Surrogate-model predictions

1. β-Ga2O3, Si substituting for Ga paired with Fe substituting for Ga at nearest-neighbour distance: ML-HSE06 (remark: shallow levels aren't counted) charge transition level (+2/+1) below the conduction band minimum 3.79 eV
2. fluorite CaF2, N_F-Cl_i pair: ML-estimated HSE06 binding energy (positive if they attract) (N_F(-2) + Cl_i(-1) → N_F–Cl_i(-3)) -0.42 eV
3. LiTaO3, +1 state of the interstitial W atom, rhombohedral: ML-estimated r2SCAN diffusion barrier 2.06 eV
4. wurtzite ZnO [P63mc], complex of As replacing an O atom and a V_O vacancy: ML-predicted HSE06 binding energy of the pair in charge state +1 1.41 eV
5. MgO [Fm-3m], Ag(Mg) diffusing via V(Mg) [-2], rock-salt: ML-predicted r2SCAN migration barrier 2.12 eV
6. zinc-blende GaSb, Nb at a site normally held by Ga paired with the Mn_Ga substitutional defect at nearest-neighbour distance: ML-predicted HSE06 fixed-charge binding energy (q = 0) 0.08 eV
7. wurtzite GaN, K_Ga-Li_i pair: ML-predicted HSE06 fixed-charge binding energy for K_Ga(-1) + Li_i(+1) → K_Ga–Li_i(0) 0.97 eV
8. ZnTe [F-43m], complex of N substituting for Te and Ga substituting for Zn at nearest-neighbour separation: estimated HSE06 binding energy in the neutral charge state 2.84 eV